compound	space group	case	method	remark	(0/-) charge transition level above the VBM [eV]
orthorhombic silicon diselenide (SiSe2)	No. 72	Se-site N (NSe)	ML-HSE06 hybrid DFT	further charges may be stable	0.89
rhombohedral barium zirconium borate (BaZr(BO3)2)	No. 167	Zr-on-Ba antisite (ZrBa)	ML-DD-RSH-CAM	further charges may be stable	6.67
tetragonal BiCu2LaO2Se2	No. 99	Bi-site Sn (SnBi)	ML-HSE06 hybrid DFT	further charges may be stable	0.14
rhombohedral zinc hexafluorostannate (ZnSnF6)	No. 148	F-site O (OF)	ML-HSE06 hybrid DFT	further charges may be stable	3.99
RuGe	P2_13, No. 198	Ge-site Nd	ML-DD-RSH-CAM	further charges may be stable; 4f levels left out	0.04
monoclinic CdMg5O6	No. 12	Mg-site Li (LiMg)	ML-HSE06 hybrid DFT	further charges may be stable	0.28
hexagonal ordered Zn0.25Cd0.75Te	No. 176	Cd-on-Te antisite (CdTe)	ML-HSE06 hybrid DFT	further charges may be stable	1.61
CsBi	P21/c	Pb on Bi's site	ML-HSE06 hybrid DFT	further charges may be stable	0.64
zinc-blende scandium phosphide	-	P-site O (OP)	ML-HSE06 hybrid DFT	further charges may be stable	2.13
ScFeTe3	Pnma	La on Sc's site	ML-r2SCAN with HSE06 band edges	further charges may be stable	0.93
rhodium(III) oxide(II)	-	O-site N (NO)	ML-HSE06 hybrid DFT	further charges may be stable	0.98
Ca2TiO4	Pnma	Al on Ti's site	ML-HSE06 hybrid DFT	further charges may be stable	1.34
Ca2ZrSnSi2O10	R-3m	In on Sn's site	ML-r2SCAN with HSE06 band edges	further charges may be stable	1.28
orthorhombic yttrium fluoride (YF3)	No. 62	Y-site Ca (CaY)	ML-r2SCAN with HSE06 band edges	further charges may be stable	2.30
SbInS3	P21/m	S on In's site	ML-DD-RSH-CAM	further charges may be stable	0.60
Ga2Si2O7	P21/c	Mg on Ga's site	ML-r2SCAN with HSE06 band edges	further charges may be stable	1.73
Ca2SnO4	Pbam	N on O's site	ML-r2SCAN with HSE06 band edges	further charges may be stable	2.43
Zn2TeSe	Cm	Li on Zn's site	ML-HSE06 hybrid DFT	further charges may be stable	0.03
rhombohedral Ba3Dy4O9	No. 166	Dy-site Ca (CaDy)	ML-r2SCAN with HSE06 band edges	further charges may be stable; 4f levels left out	0.80
trigonal CrO6PaPb	No. 149	O-site F (FO)	ML-DD-RSH-CAM	further charges may be stable	3.02
cubic aluminum antimonide (AlSb)	No. 216	Al-on-Sb antisite (AlSb)	ML-r2SCAN+rVV10 with HSE06 band edges	further charges may be stable	0.44
cubic gallium arsenide (GaAs)	No. 216	As-site O (OAs)	ML-r2SCAN with HSE06 band edges	further charges may be stable	1.01
cubic C3Sc4	No. 220	C-site Al (AlC)	ML-r2SCAN with HSE06 band edges	further charges may be stable	0.15
rhombohedral B4BiGa3O12	No. 155	B-site La (LaB)	ML-r2SCAN with HSE06 band edges	further charges may be stable	4.48
trigonal zinc sulphide (ZnS)	No. 156	S-site P (PS)	ML-r2SCAN with HSE06 band edges	further charges may be stable	0.95
orthorhombic Ag2S3Si	No. 36	Si-site Al (AlSi)	ML-HSE06 hybrid DFT	further charges may be stable	0.17
rhombohedral Al7P7Si2	No. 160	P vacancy (VP)	ML-HSE06 hybrid DFT	further charges may be stable	1.14
tetragonal aluminum telluride (Al2Te3)	No. 109	Al-site Ti (TiAl)	ML-r2SCAN+rVV10 with HSE06 band edges	further charges may be stable	1.77
Li8N2Te	I41md	Er on Li's site	ML-HSE06 hybrid DFT	further charges may be stable; 4f levels left out	3.27
orthorhombic CuEuNdS3	No. 62	S-site Sn (SnS)	ML-r2SCAN+rVV10 with HSE06 band edges	further charges may be stable; 4f levels left out	0.79
SiC	P63mc	Sm on Si's site	ML-HSE06 hybrid DFT	further charges may be stable; 4f levels left out	0.78
rhombohedral sodium gallate (NaGaO2)	No. 166	Na vacancy (VNa)	ML-r2SCAN with HSE06 band edges	further charges may be stable	1.08